Predictions of a model fitted to DFT for real and hypothetical materials (not simulated directly)

* Ca2ZnTiO6 [I4/m]: ML-r2SCAN meta-GGA daylight transmittance of a 10 nm film 84.1 %
* Zr2SbO3 [P4/nmm]: ML-r2SCAN meta-GGA daylight transmittance of a 10 nm film 69.8 %
* MoAu4Pd [F-43m]: ML-r2SCAN meta-GGA daylight transmittance of a 10 nm film 18.5 %
* MnPtPdCa [Pmmm]: ML-r2SCAN meta-GGA daylight transmittance of a 10 nm film 27.9 %
* Al2Be9La [P-6]: ML-r2SCAN meta-GGA daylight transmittance of a 10 nm film 19.2 %
* WScGe2 [I4]: ML-r2SCAN meta-GGA daylight transmittance of a 10 nm film 22.4 %
* NiCuScP2 [P-6]: ML-r2SCAN meta-GGA daylight transmittance of a 10 nm film 26.5 %
* Sc2MoMn [P4mm]: ML-r2SCAN meta-GGA daylight transmittance of a 10 nm film 23.7 %
* Rh3Ca2 [Cmce]: ML-r2SCAN meta-GGA daylight transmittance of a 10 nm film 25.4 %
* SrSnPt2Cu [I-4m2]: ML-r2SCAN meta-GGA daylight transmittance of a 10 nm film 35.6 %
* Zn3IrCa [Pm-3m]: ML-r2SCAN meta-GGA daylight transmittance of a 10 nm film 47.8 %
* Pd2Rh7Y3 [R-3m]: ML-r2SCAN meta-GGA daylight transmittance of a 10 nm film 18.5 %
* Mg9Lu3B7C3 [Cmcm]: ML-r2SCAN meta-GGA daylight transmittance of a 10 nm film 30.8 %
* Rh3Hf2Sb [P-3m1]: ML-r2SCAN meta-GGA daylight transmittance of a 10 nm film 29.3 %
* InPtIrLa [P-6m2]: ML-r2SCAN meta-GGA daylight transmittance of a 10 nm film 28.1 %
* PtRhTa6 [Pm-3]: ML-r2SCAN meta-GGA daylight transmittance of a 10 nm film 10.8 %